Estimates, from a fitted model

Columns: ML-estimated electron affinity χ [eV]; ML-estimated mean atomic volume [Å³/atom]; ML-estimated Debye temperature Θ_D [K]; ML-estimated shear modulus μ [GPa]; ML-estimated optical dielectric constant
SnMgH5Cl3N2 (space group #221) | 2.62 15.4 250 11 3.24
PdCs | 1.46 36 107 7.0 6.3
ZnCs3Li4Sb3 | 1.73 31 177 11 6.8
AgS3 | 4.06 22 195 11 6.4
Cu0.65Ga0.5856Al0.0244Ge0.38S2 | 4.06 19.7 327 31 6.3
GaIn2Sb2P | 4.14 29 248 29 13.2
Au3CdCsC6N6 | 3.01 21 157 9 3.34